Estimates for ideal, clean interfaces

- orthorhombic Cu₂GeTe₃(101)/trigonal SnS₂(0001) interface: ML-r2SCAN+rVV10 (remark: this method failed a lab check: work of separation) interfacial work of separation 0.38 J/m²
- cubic ZrB₁₂(111)/hexagonal BN(0001) interface: ML-r2SCAN+rVV10 (remark: this method failed a lab check: work of separation) interfacial work of separation 0.41 J/m²
- cubic LaPt₂(111)/trigonal Hf₂N₂S(0001) interface: ML-r2SCAN+rVV10 (remark: this method failed a lab check: work of separation) interfacial work of separation 2.1 J/m²
- film of In(101) on TiAl-terminated antiperovskite-type Ti₃AlC(001): ML-r2SCAN+rVV10 (remark: this method has passed no lab check, and failed one on pairs that react) interfacial work of separation 2.04 J/m²
- cubic ScPt₃(100)/orthorhombic Sr₃GeO(100) interface: ML-r2SCAN+rVV10 (remark: this method failed a lab check: work of separation) interfacial work of separation 2.29 J/m²
- hexagonal MgB₂(0001)/C15 YRh₂(111) interface: ML-r2SCAN+rVV10 interfacial work of separation 5.19 J/m²
- fcc Au(110)/scheelite-type SrZnF₄(101) interface: ML-r2SCAN+rVV10 (remark: this method failed a lab check: work of separation) interfacial work of separation 0.62 J/m²
- tetragonal CuAu(001)/orthorhombic HfSi₂(021) interface: ML-r2SCAN+rVV10 interfacial work of separation 3.2 J/m²
- hexagonal Zr(0001)/rhombohedral ZnPdF₆(0001) interface: ML-r2SCAN+rVV10 (remark: this method failed a lab check: work of separation) interfacial work of separation 8.14 J/m²
- P63/mmc Mg(10-11) on Cmc21 WP2(021): ML-r2SCAN+rVV10 interfacial work of separation 1.98 J/m²
- orthorhombic Pd₂B(010)/wurtz-stannite Cu₂ZnSiS₄(010) interface: ML-r2SCAN+rVV10 (remark: this method failed a lab check: work of separation) interfacial work of separation 1.05 J/m²
- L10 NbIr(101)/orthorhombic AuSn₄(001) interface: ML-r2SCAN+rVV10 interfacial work of separation 2.72 J/m²
- orthorhombic Y₄C₅(010)/orthorhombic Nb₃B₄(101) interface: ML-r2SCAN+rVV10 interfacial work of separation 3.74 J/m²
- cubic SrHg(110)/rhombohedral AlF₃(10-14) interface: ML-r2SCAN+rVV10 (remark: this method failed a lab check: work of separation) interfacial work of separation 0.97 J/m²
- trigonal SiTe₂(0001)/hexagonal ZnO(0001)A interface: ML-r2SCAN+rVV10 (remark: this method failed a lab check: work of separation) interfacial work of separation 0.77 J/m²
- tetragonal Ti₅Se₄(100)/C15 ScNi₂(100) interface: ML-r2SCAN+rVV10 interfacial work of separation 1.53 J/m²